# Neural-network predictions (not first-principles results)

When Fd-3m ZrMo2(111) on Pn-3m Cu2O(111) is calculated with ML-r²SCAN+rVV10 (remark: this method failed a lab check), the work of separation per unit area is 4.42 J m-2.

We ran ML-r²SCAN+rVV10 on P-4m2 Ga2AsP(112) [zincblende (110)] on Pnma SnSe(001) (remark: this method failed a lab check) and found that its work of separation per unit area is 0.48 J m-2.

When Na₃As (0001)/NiB (111) is calculated with ML-r²SCAN+rVV10 (remark: this method failed a lab check), the work of separation per unit area is 1.21 J m-2.

We ran ML-r²SCAN+rVV10 on Ag₃Sn (001)/NiMnSb (111) (remark: this method failed a lab check) and found that its work of separation per unit area is 2.22 J m-2.

When F-43m InSb(100) on P-3m1 BaMg2Bi2(10-11) is calculated with ML-r²SCAN+rVV10 (remark: this method failed a lab check), the work of separation per unit area is 0.67 J m-2.

We ran ML-r²SCAN+rVV10 on Ag₂ZnSiS₄ (010)/InTaO₄ (010) (remark: this method failed a lab check) and found that its work of separation per unit area is 0.70 J m-2.

We ran ML-r²SCAN+rVV10 on SrPd₅ (101̄0)/WSe₂ (0001) (remark: this method failed a lab check) and found that its work of separation per unit area is 1.12 J m-2.

When P6422 TaSi2(0001) on Ia-3 In2O3(110) is calculated with ML-r²SCAN+rVV10 (remark: this method failed a lab check), the work of separation per unit area is 2.29 J m-2.

When NdPt₂ (100)/AlGa₃N₄ (010) [wurtzite (11-20)] is calculated with ML-r²SCAN+rVV10 (remark: this method failed a lab check), the work of separation per unit area is 2.30 J m-2.

We ran ML-r²SCAN+rVV10 on F-43m ZnSe(100) on P-3m1 BaMg2Bi2(0001) (remark: this method failed a lab check) and found that its work of separation per unit area is 0.91 J m-2.

When Pm-3m NiAl(110) on Pnnm OsAs2(001) is calculated with ML-r²SCAN+rVV10 (remark: this method failed a lab check), the work of separation per unit area is 2.75 J m-2.

When ZnTe (111)A/Ti₂GaC (0001) is calculated with ML-r²SCAN+rVV10 (remark: this method failed a lab check), the work of separation per unit area is 2.58 J m-2.

We ran ML-r²SCAN+rVV10 on MoB (001)/Ba₃P₂O₈ (011̄5) (remark: this method failed a lab check) and found that its work of separation per unit area is 0.89 J m-2.

We ran ML-r²SCAN+rVV10 on Pm-3n V3Si(111) on Ia-3 Lu2O3(110) (remark: this method failed a lab check) and found that its work of separation per unit area is 2.41 J m-2.

We ran ML-r²SCAN+rVV10 on Al (110)/Cs₂GeF₆ (111) (remark: this method failed a lab check) and found that its work of separation per unit area is 0.20 J m-2.

We ran ML-r²SCAN+rVV10 on YP (100)/InN (112̄0) (remark: this method failed a lab check) and found that its work of separation per unit area is 1.48 J m-2.

We ran ML-r²SCAN+rVV10 on CaTe (100)/Sn (100) (remark: this method failed a lab check) and found that its work of separation per unit area is 0.55 J m-2.

When Cmc21 Bi2SiO5(100) on I-42m Cu2CdSnS4(001) is calculated with ML-r²SCAN+rVV10 (remark: this method failed a lab check), the work of separation per unit area is 0.60 J m-2.

We ran ML-r²SCAN+rVV10 on Yb₃Si₅ (101̄0)/SrV₂O₆ (100), lattice match 2 (remark: this method failed a lab check) and found that its work of separation per unit area is 1.81 J m-2.

When Immm CsO(011) on R-3m Bi2Te3(0001) is calculated with ML-r²SCAN+rVV10 (remark: this method failed a lab check), the work of separation per unit area is 0.29 J m-2.

When I4/mmm La2BiO2(101) on P42/mnm TiO2(100) is calculated with ML-r²SCAN+rVV10 (remark: this method failed a lab check), the work of separation per unit area is 1.14 J m-2.

When SiC₂N₄ (100)/Tm (0001) is calculated with ML-r²SCAN+rVV10 (remark: this method failed a lab check), the work of separation per unit area is 2.84 J m-2.

We ran ML-r²SCAN+rVV10 on Ca₃BiN (100)/Y₆WO₁₂ (112̄0) (remark: this method failed a lab check) and found that its work of separation per unit area is 1.67 J m-2.

When AlGaAs₂ (100) [zincblende (110)]/Mg (0001) is calculated with ML-r²SCAN+rVV10 (remark: this method failed a lab check), the work of separation per unit area is 1.10 J m-2.

When MgGeP₂ (001)/WSe₂ (0001), lattice match 2 is calculated with ML-r²SCAN+rVV10 (remark: this method failed a lab check), the work of separation per unit area is 0.29 J m-2.

When IrGe (011)/CdF₂ (110) is calculated with ML-r²SCAN+rVV10 (remark: this method failed a lab check), the work of separation per unit area is 1.09 J m-2.

We ran ML-r²SCAN+rVV10 on NdHg (100)/monoclinic HfZrO₄ (001) [ferroelectric hafnia (100)] (remark: this method failed a lab check) and found that its work of separation per unit area is 2.31 J m-2.

When RuSe₂ (100)/AlN (101̄0) is calculated with ML-r²SCAN+rVV10 (remark: this method failed a lab check), the work of separation per unit area is 1.28 J m-2.

When WSe₂ (0001)/CoSi (100) is calculated with ML-r²SCAN+rVV10 (remark: this method failed a lab check), the work of separation per unit area is 0.76 J m-2.

When orthorhombic perovskite BaTiO₃ (100)/GaP (110) is calculated with ML-r²SCAN+rVV10 (remark: this method failed a lab check), the work of separation per unit area is 0.76 J m-2.

We ran ML-r²SCAN+rVV10 on ScVO₄ (101)/Cu (111), lattice match 4 (remark: this method failed a lab check) and found that its work of separation per unit area is 0.90 J m-2.

When SmRh (100)/ZnAl₂S₄ (100) is calculated with ML-r²SCAN+rVV10 (remark: this method failed a lab check), the work of separation per unit area is 2.61 J m-2.